Machine-learning estimates, not calculations

{"formula": "tetragonal TiAlN2(001) [rock salt (100)]/cubic Ca(110)", "xc": "estimated r2SCAN+rVV10", "work of separation [J/m^2]": 0.8}
{"formula": "P4/mmm NbRu(111) on P213 RuSi(110)", "xc": "estimated r2SCAN+rVV10", "remark": "this method failed a lab check: work of separation", "work of separation [J/m^2]": 4.9}
{"formula": "monoclinic NbSb2(001)/tetragonal BaMoO4(101)", "xc": "estimated r2SCAN+rVV10", "remark": "this method failed a lab check: work of separation", "work of separation [J/m^2]": 1.2}
{"formula": "Pm-3m TmIn3(100) on Pm-3m Ti3AlN(100)", "xc": "estimated r2SCAN+rVV10", "work of separation [J/m^2]": 2.5}
{"formula": "hexagonal Sr(0001)/monoclinic In2Ge2O7(010)", "xc": "estimated r2SCAN+rVV10", "remark": "this method failed a lab check: work of separation", "work of separation [J/m^2]": 2.9}
{"formula": "Ce(111) coating on wolframite-type MgWO4(−111)", "xc": "estimated r2SCAN+rVV10", "remark": "this method failed a lab check: a work of adhesion's change between two substrates", "work of separation [J/m^2]": 2.4}
{"formula": "orthorhombic ScAlN2(010) [wurtzite (10-10)]/tetragonal BaHI(001)", "xc": "estimated r2SCAN+rVV10", "work of separation [J/m^2]": 0.4}
{"formula": "α-Ga(111)/cubic BaZrO3(110)", "xc": "estimated r2SCAN+rVV10", "remark": "this method failed a lab check: work of separation", "work of separation [J/m^2]": 1.3}
{"formula": "cubic ZrRu(110)/hexagonal HfB2(10-11)", "xc": "estimated r2SCAN+rVV10", "work of separation [J/m^2]": 4.5}
{"formula": "cubic NiAl(110)/cubic BaNbO3(100)", "xc": "estimated r2SCAN+rVV10", "work of separation [J/m^2]": 1.9}
{"formula": "hexagonal YSi2(11-20)/cubic CoGa(110)", "xc": "estimated r2SCAN+rVV10", "work of separation [J/m^2]": 2.5}
{"formula": "Pm-3m NiAl(110) on P4/nmm LaCuOSe(100)", "xc": "estimated r2SCAN+rVV10", "remark": "this method failed a lab check: work of separation", "work of separation [J/m^2]": 1.6}
{"formula": "Pm-3m Cu3Au(100) on Pm-3m YZn(110)", "xc": "estimated r2SCAN+rVV10", "work of separation [J/m^2]": 3}
{"formula": "cubic LuRh2(111)/cubic CdTe(111)B", "xc": "estimated r2SCAN+rVV10", "remark": "this method failed a lab check: work of separation", "work of separation [J/m^2]": 2.2}
{"formula": "P6/mmm FeSn(10-10) on P63/mmc Ti(0001)", "xc": "estimated r2SCAN+rVV10", "work of separation [J/m^2]": 3.6}
{"formula": "cubic ScPt3(110)/tetragonal NbP(101)", "xc": "estimated r2SCAN+rVV10", "work of separation [J/m^2]": 3.9}
{"formula": "Fm-3m Co(111) on R-3m KNdTe2(10-11)", "xc": "estimated r2SCAN+rVV10", "remark": "this method failed a lab check: work of separation", "work of separation [J/m^2]": 1}
{"formula": "P6/mmm ThIr5(11-21) on P42/n Ag4SiO4(110)", "xc": "estimated r2SCAN+rVV10", "remark": "this method failed a lab check: work of separation", "work of separation [J/m^2]": 2.8}
{"formula": "I4/m Nb5Te4(110) on P63/mmc Ru(10-10)", "xc": "estimated r2SCAN+rVV10", "work of separation [J/m^2]": 2.5}
{"formula": "orthorhombic LaRh(001)/body-centered cubic Nb(110)", "xc": "estimated r2SCAN+rVV10", "work of separation [J/m^2]": 2.9}
{"formula": "orthorhombic Cu2SnTe3(101)/trigonal Ti2O(0001)", "xc": "estimated r2SCAN+rVV10", "work of separation [J/m^2]": 3}
{"formula": "P-3m1 TiTe2(0001) on R-3m NaInS2(10-11)", "xc": "estimated r2SCAN+rVV10", "remark": "this method failed a lab check: work of separation", "work of separation [J/m^2]": 0.2}
{"formula": "Cmcm TiSi2(010) on Fm-3m Rb2PtCl6(111)", "xc": "estimated r2SCAN+rVV10", "remark": "this method failed a lab check: work of separation", "work of separation [J/m^2]": 1.4}
{"formula": "Pnma NiSi(011) on Pna21 MgSiN2(100)", "xc": "estimated r2SCAN+rVV10", "remark": "this method failed a lab check: work of separation", "work of separation [J/m^2]": 2.8}
{"formula": "tetragonal CuAlSe2(101)/rhombohedral GeTe(11-20)", "xc": "estimated r2SCAN+rVV10", "work of separation [J/m^2]": 0.6}
{"formula": "monoclinic Nb2Se(001)/tetragonal TaAs(001)", "xc": "estimated r2SCAN+rVV10", "work of separation [J/m^2]": 3}
{"formula": "tetragonal PdHg(110)/α-Co2Si(101)", "xc": "estimated r2SCAN+rVV10", "work of separation [J/m^2]": 3.1}
{"formula": "full-Heusler Co2MnGe(111)/D0a Cu3Al(021)", "xc": "estimated r2SCAN+rVV10", "work of separation [J/m^2]": 3.8}
{"formula": "hexagonal Ta3AlC2(0001)/cubic Rb2PbCl6(111)", "xc": "estimated r2SCAN+rVV10", "remark": "this method failed a lab check: work of separation", "work of separation [J/m^2]": 2.4}
{"formula": "tetragonal NbAs(001)/cubic LaMg(111)", "xc": "estimated r2SCAN+rVV10", "work of separation [J/m^2]": 3.1}
{"formula": "R-3m PdCoO2(0001) on Im-3m K(111)", "xc": "estimated r2SCAN+rVV10", "work of separation [J/m^2]": 2.9}
{"formula": "orthorhombic Nb2B3(010)/A15 W(100)", "xc": "estimated r2SCAN+rVV10", "work of separation [J/m^2]": 5}